# A fitted model's guesses for materials that may not exist (not simulated directly)

With ML-r2SCAN+U, we obtain for orthorhombic Sc<sub>3</sub>Cr<sub>4</sub>BiO<sub>12</sub> [#62] (at 300 K) a monoisotopic lattice thermal conductivity of 3 W/m-K. With ML-r2SCAN meta-GGA, we obtain for monoclinic Mn<sub>4</sub>Co<sub>6</sub>SeO<sub>12</sub> [#15] (at 300 K) a monoisotopic lattice thermal conductivity of 10 W/m-K.